Compound, Symmetry, Functional, Remark, Result
RhCu2Pt, P63/mmc, ML-r2SCAN, -, Drude plasma frequency 5.49 eV
amorphous AlTiOx (Al:Ti = 64:36), -, ML-r2SCAN with HSE06's shift, a learned potential made the glass; this method failed a lab check, predicted optical gap E_opt from Tauc extrapolation 4.27 eV
amorphous Si–Se (61 at.% Si and 39 at.% Se), -, ML-r2SCAN+rVV10, a learned potential made the glass, energy of formation ΔE_f -0.13 eV/atom
fluorite-type ThO2(111)–Sn(100) interface, -, ML-r2SCAN+rVV10, this method failed a lab check, ideal work of separation 0.55 J/m^2